Estimates for ideal, clean interfaces

ML-r2SCAN+rVV10 predicts that HfSe3(001)/XeF2(101) has an interface separation energy of 0.19 J/m^2.

ML-r2SCAN+rVV10 predicts that Co2Si(101)/PtSi(101) has an interface separation energy of 4.17 J/m^2.